Surrogate-model predictions for real and hypothetical materials (not first-principles results).

Task: estimate the ML-r2SCAN meta-GGA result for RbLiMgTe2 (I-4m2).
Answer: electronic permittivity by r2SCAN 4.50

Task: estimate the ML-r2SCAN meta-GGA result for BaSi7P10 (P1, no. 1).
Answer: energy of formation -0.37 eV/atom

Q: What does ML-r2SCAN meta-GGA give for FrK2Ga9 (I-4m2, no. 119)?
A: The mean electron mass is 0.238 m_e.

Q: What does ML-HSE06+SOC give for In0.1875Ga0.8125As0.5P0.5/Al0.625Ga0.375As0.5Sb0.5 on InP(001) (remark: this method failed a lab check)?
A: The hole barrier from the first layer into the second is -0.11 eV.

Task: estimate the ML-HSE06 hybrid DFT result for GdRuO3 (Cmcm, no. 63).
Answer: electronic permittivity 6.78

Task: estimate the ML model of the study of adsorption in HSE06 (starting from r2SCAN's structures) result for the (001) surface of Ca2LaAl2GaO8 (Pm, no. 6).
Answer: adsorption energy of OH by HSE06 0.96 eV

Q: What does ML-r2SCAN+rVV10 with HSE06 band edges give for monoclinic As2Se3(010)/orthorhombic perovskite GdGaO3(001) (remark: 4f levels left out)?
A: The valence offset (film less substrate) is 1.66 eV.

Q: What does ML-r2SCAN meta-GGA give for a crystalline Ti3OsC4 gate electrode on HfO2, with 7 O/nm² at the interface (remark: a learned potential made the glass)?
A: The unrelaxed work of separation is 3.16 J/m².

Task: estimate the ML-r2SCAN+U result for CuGa5O8 (F-43m).
Answer: bulk modulus 189 GPa

Q: What does ML-DFT (PBEsol) give for NiMg7Sr8O16 (C2/m, no. 12)?
A: The bulk modulus is 111 GPa.

Q: What does ML-HSE06 hybrid DFT give for the point defect Cl_Se in SrZn5Cd11GeSe17 (P1, no. 1) (remark: further charges may be stable)?
A: The transition level above valence band (+1/0) is 1.23 eV.

Q: What does ML-r2SCAN+U+rVV10 and HSE06 give for Cs2LiFe(AsO4)2 (Pc, no. 7)?
A: The electronic permittivity is 2.88.

Q: What does ML-r2SCAN with HSE06 band edges give for titanium on the terbium site in Ti4Tb2O11 (C2/c) (remark: further charges may be stable; 4f levels left out)?
A: The transition level above valence band (0/-1) is 4.31 eV.

Task: estimate the ML-r2SCAN+rVV10 with HSE06 band edges result for tetragonal Sn(100) on top of tetragonal MgF2(110) (remark: this method failed a lab check).
Answer: electron barrier 2.52 eV

Task: estimate the ML-HSE06 hybrid DFT result for interstitial O in SrAl2O(LaO3)2 (R32) (remark: further charges may be stable).
Answer: transition level above valence band (0/-1) 2.21 eV

Q: What does ML-r2SCAN+rVV10 give for CsKSn2As2 (P63mc, no. 186)?
A: The hole mass is 0.36 m_e.

Q: What does ML-HSE06 on a learned potential's paths give for Ag diffusion via vacancies in Ag2HgGeS4 (Pmn21, no. 31) (ion charge: 1, path: the easiest)?
A: The migration barrier is 0.52 eV.

Task: estimate the ML-r2SCAN meta-GGA result for the (1-10) surface of Na14Cd3Sb4S20 (P-1, no. 2).
Answer: surface energy 0.30 J/m2

Task: estimate the ML-r2SCAN+rVV10 with HSE06 band edges result for CdI2-type PdTe2(0001) on top of tetragonal CaHCl(001) (remark: this method failed a lab check).
Answer: electron barrier 2.59 eV

Task: estimate the ML-r2SCAN meta-GGA result for Ag3Mg2MnO6 (C2/m, no. 12) (remark: without LO-TO splitting).
Answer: top optical phonon 630 cm-1

Q: What does ML-r2SCAN meta-GGA give for Co8Si6Sn3Ge3Te12 (P-1, no. 2) (temperature: 300)?
A: The mean lattice thermal conductivity with one isotope of each element at 300 K by the Boltzmann equation in r2SCAN is 3.9 W/(m K).

Q: What does ML-r2SCANh give for YBe2GaB6O14 (P-1, no. 2)?
A: The predicted band gap is 7.07 eV.

Task: estimate the ML-HSE06 hybrid DFT result for Gd2Ge2O7 (gadolinium digermanate) (P41212, no. 92).
Answer: predicted band gap 5.66 eV

Q: What does ML-r2SCAN meta-GGA give for MgGe (P4/nmm, no. 129)?
A: The phonon-limited resistivity at 300 K is 22.9 μΩ cm.